Estimates for ideal, clean interfaces

ThRh3(111)/MgTe2(100) | ML-r²SCAN+rVV10 (remark: this method failed a lab check: work of separation) | work of separation W_sep: 2.21 J m-2
TiTe2(0001)/LaRu2(111) | ML-r²SCAN+rVV10 | work of separation W_sep: 1.5 J m-2
Im-3m Li(100) on Pnnm OsSb2(101) | ML-r²SCAN+rVV10 (remark: this method failed a lab check: work of separation) | work of separation W_sep: 2.08 J m-2
Mo2N(001)/ErSb(100) | ML-r²SCAN+rVV10 | work of separation W_sep: 2.76 J m-2
Fd-3m ZrW2(111) on C2/c SrAl4O7(100) | ML-r²SCAN+rVV10 (remark: this method failed a lab check: work of separation) | work of separation W_sep: 1.85 J m-2
ZrSiSe(001)/KSmS2(10-14) | ML-r²SCAN+rVV10 (remark: this method failed a lab check: work of separation) | work of separation W_sep: 0.31 J m-2
Nb3Ge(110)/polar orthorhombic ZrO2(110) | ML-r²SCAN+rVV10 (remark: this method failed a lab check: work of separation) | work of separation W_sep: 2.5 J m-2
ErMg(111)/WB2(0001) | ML-r²SCAN+rVV10 | work of separation W_sep: 4.3 J m-2
Pt(111)/In2Ge2O7(010) | ML-r²SCAN+rVV10 (remark: this method failed a lab check: work of separation) | work of separation W_sep: 1.54 J m-2
Ag(111) on MoSi2(101) (molybdenum disilicide type) | ML-r²SCAN+rVV10 (remark: this method has passed no lab check, and failed one on pairs that react) | work of separation W_sep: 2.32 J m-2
Cmcm TiSi2(010) on P-43m Cu3TaS4(100) | ML-r²SCAN+rVV10 (remark: this method failed a lab check: work of separation) | work of separation W_sep: 1.51 J m-2
P6/mmm NbAu2(10-11) on Pm-3m NdHg(100) | ML-r²SCAN+rVV10 | work of separation W_sep: 3 J m-2
Re(0001) on CaSnO3(001) (orthorhombic perovskite type) | ML-r²SCAN+rVV10 (remark: this method failed a lab check: a work of adhesion's change between two substrates) | work of separation W_sep: 2.31 J m-2
HfRu(111)/CaMg2Sb2(0001) | ML-r²SCAN+rVV10 (remark: this method failed a lab check: work of separation) | work of separation W_sep: 3.01 J m-2
MnIr(101)/LuIr2(111) | ML-r²SCAN+rVV10 | work of separation W_sep: 4.63 J m-2
Fm-3m ErAs(100) on Pm-3m NbO(100) | ML-r²SCAN+rVV10 | work of separation W_sep: 2.97 J m-2
V3S(110)/Ir2Si(010) | ML-r²SCAN+rVV10 | work of separation W_sep: 3.75 J m-2
Y3Ge4(001)/RuAl(100) | ML-r²SCAN+rVV10 | work of separation W_sep: 4.37 J m-2
Fm-3m HfB12(111) on Pa-3 RuTe2(111) | ML-r²SCAN+rVV10 (remark: this method failed a lab check: work of separation) | work of separation W_sep: 2.56 J m-2
Pm(0001)/YB2(10-11) | ML-r²SCAN+rVV10 | work of separation W_sep: 2.47 J m-2
VNi3(101)/KBr(110) | ML-r²SCAN+rVV10 (remark: this method failed a lab check: work of separation) | work of separation W_sep: 0.64 J m-2
P63/mmc Sr(10-10) on P4/mbm YB4(100) | ML-r²SCAN+rVV10 | work of separation W_sep: 2.28 J m-2
V(100)/Ta2GaC(0001) | ML-r²SCAN+rVV10 | work of separation W_sep: 4.58 J m-2
TmAu(100)/NiAs(10-10) | ML-r²SCAN+rVV10 | work of separation W_sep: 2.93 J m-2